Estimated by a model fitted to DFT

compound	theory	remark	W_sep [J m⁻²]
hexagonal NbN(10-10) on an orthorhombic Si2N2O(100) substrate	surrogate r2SCAN+rVV10	this method failed a lab check: work of separation	1.3
P-6m2 LiPd(10-11) on Fm-3m LuN(100)	surrogate r2SCAN+rVV10	this method failed a lab check: work of separation	1.38
Ama2 Sr2SnS4(100) on R-3c NdAlO3(10-14)	surrogate r2SCAN+rVV10	-	0.66
cubic CoSi(100) on a trigonal CaMg2N2(10-11) substrate	surrogate r2SCAN+rVV10	this method failed a lab check: work of separation	1.38
cubic SmRh(111) on a rhombohedral MnTiO3(0001) substrate	surrogate r2SCAN+rVV10	this method failed a lab check: work of separation	2.72
Fd-3m NdMg2(110) on Pbcn V2C(110)	surrogate r2SCAN+rVV10	-	3.15
P63/mmc Cr2AlC(0001) on P63/mmc Ti3Al(0001)	surrogate r2SCAN+rVV10	-	5.51
I4/mmm Rb2HgO2(001) on P-3m1 AgScSe2(0001)	surrogate r2SCAN+rVV10	-	0.82
orthorhombic V3B4(110) on a cubic ThGe(100) substrate	surrogate r2SCAN+rVV10	-	3.03
P21/m HfSe3(10-1) on R3m GeTe(11-20)	surrogate r2SCAN+rVV10	-	0.37
tetragonal Zr2Ni(101) on a tetragonal MgF2(100) substrate	surrogate r2SCAN+rVV10	this method failed a lab check: work of separation	0.82
tetragonal PaAs2(001) on a cubic NiAl(110) substrate	surrogate r2SCAN+rVV10	-	1.8